Properties predicted by machine learning for known or invented materials (not first-principles results):

## amorphous Ta15.3Si14.4Mg1.6O68.7
an ML model of a learned potential results
density: 4.63 g/cm³

## amorphous Si77Y18Mg5 oxide
an ML model of a learned potential results
density: 2.74 g/cm³

## amorphous Ta41Al29Si18Ti12 oxide
an ML model of a learned potential results
density: 4.71 g/cm³

## amorphous silicon-selenium (23 at.% Si and 77 at.% Se)
an ML model of a learned potential results
density: 3.35 g/cm³

## amorphous Si19.5Al16.4Y2.3O51.3N10.5
an ML model of a learned potential results
density: 2.83 g/cm³

## amorphous germanium-silicon-sulfur (8 at.% Ge, 11 at.% Si and 81 at.% S)
an ML model of a learned potential results
density: 1.93 g/cm³

## amorphous yttrium-germanium-tellurium-selenium (10 at.% Y, 23 at.% Ge, 3 at.% Te and 64 at.% Se)
an ML model of a learned potential results
density: 4.21 g/cm³

## amorphous germanium-silicon-antimony-selenium (13 at.% Ge, 16 at.% Si, 9 at.% Sb and 62 at.% Se)
an ML model of a learned potential results
density: 3.92 g/cm³

## a-Y–Si–Al–O (14.8 at.% Y, 14.5 at.% Si, 7.8 at.% Al and 62.9 at.% O)
an ML model of a learned potential results
density: 3.67 g/cm³

## amorphous gallium-arsenic-antimony-tellurium (16 at.% Ga, 15 at.% As, 24 at.% Sb and 45 at.% Te)
an ML model of a learned potential results
density: 5.61 g/cm³

## amorphous Sr40Si30Al24Y6 oxide
an ML model of a learned potential results
density: 3.58 g/cm³

## amorphous silicon-antimony-tellurium (12 at.% Si, 14 at.% Sb and 74 at.% Te)
an ML model of a learned potential results
density: 5.36 g/cm³

## a-Si–La–Mg–O (27.3 at.% Si, 3.9 at.% La, 4.2 at.% Mg and 64.6 at.% O)
an ML model of a learned potential results
density: 2.75 g/cm³

## amorphous Si79Co21 oxynitride with 19% N
an ML model of a learned potential results
density: 2.69 g/cm³

## amorphous germanium-silicon-selenium-sulfur (49 at.% Ge, 11 at.% Si, 31 at.% Se and 9 at.% S)
an ML model of a learned potential results
density: 4.17 g/cm³

## amorphous Si30.9Sr3.7Y2.2O51.8N11.4
an ML model of a learned potential results
density: 2.81 g/cm³

## amorphous Ti74Si17La9 oxide
an ML model of a learned potential results
density: 4.21 g/cm³

## amorphous arsenic-antimony-tellurium-sulfur (3 at.% As, 31 at.% Sb, 45 at.% Te and 21 at.% S)
an ML model of a learned potential results
density: 5.41 g/cm³

## amorphous As45Ta37Al18 oxynitride with 39% N
an ML model of a learned potential results
density: 5.61 g/cm³

## amorphous Sb78Y22 oxynitride with 32% N
an ML model of a learned potential results
density: 5.20 g/cm³

## amorphous Si24.8Mg12.8O62.4
an ML model of a learned potential results
density: 2.43 g/cm³

## amorphous antimony-tellurium (22 at.% Sb and 78 at.% Te)
an ML model of a learned potential results
density: 6.09 g/cm³

## amorphous Sc22Al21.2O40.9N15.9
an ML model of a learned potential results
density: 3.49 g/cm³

## amorphous Ta30.8O53.3N15.9
an ML model of a learned potential results
density: 6.09 g/cm³